* tetragonal strontium hydride bromide (001)/hexagonal zinc oxide (10-10) heterojunction, lattice match 2: ML-r2SCAN+rVV10 with HSE06 band edges valence band lineup (SrHBr measured from ZnO) -0.20 eV
* Ba2ZnWO6 [Fm-3m]: ML-r2SCAN meta-GGA optical dielectric constant calculated with r2SCAN 4.61
* ordered ZnSiSb0.5As1.5 [C2], antisite antimony on the zinc sublattice (Sb_Zn), under the most favorable growth conditions for the defect: ML-r2SCAN with HSE06 band edges (remark: further charges may be stable) formation energy (E_F = E_g/2) 2.13 eV
* amorphous B47La23Si18Al12 oxide: ML-r2SCAN with HSE06's shift (remark: a learned potential made the glass; this method failed a lab check) estimated Tauc gap 6.63 eV